Estimated by a model fitted to DFT

4H-SiC, nearest-neighbour pair of one Be atom in an interstitial position and one N atom in an interstitial position | estimated HSE06 | binding energy (positive if they attract) (Fermi level at the valence band's top) 0.42 eV
diamond cubic Si in Fd-3m, Fe_i-Li_i pair | estimated HSE06 | energy released by the reaction Fe_i(+1) + Li_i(+1) → Fe_i–Li_i(+2) -0.25 eV